Estimated by a model fitted to DFT

The iron–arsenic complex (Fe_Al–As_O) in α-aluminum oxide [R-3c, no. 167] was studied in surrogate HSE06 (remark: shallow levels aren't counted), where its transition level ε(+3/+2) measured from the VBM equals 1.4 eV.
The vacancy–silicon complex (V_C–Si_C) in 4H-silicon carbide [P6_3mc, no. 186] was studied in ML-estimated HSE06 (remark: shallow levels aren't counted), where its transition level ε(+2/+1) measured from the VBM equals 1.49 eV.
The vacancy–barium complex (V_Ga–Ba_Ga) in gallium(III) nitride (GaN) was studied in ML-HSE06 (remark: shallow levels aren't counted), where its transition level ε(+1/0) measured from the VBM equals 0.85 eV.
Within estimated HSE06, the lithium–tellurium complex (Li_i–Te_O) in monoclinic hafnia (remark: shallow levels aren't counted) is found to have a transition level ε(+7/+5) measured from the VBM of 0.68 eV.